Neural-network predictions for materials that may not exist (not simulated directly):

ML-r²SCAN+D3 run on amorphous As32Ga42Se26 (remark: a learned potential made the glass) finished: predicted gap without tail states = 1.71 eV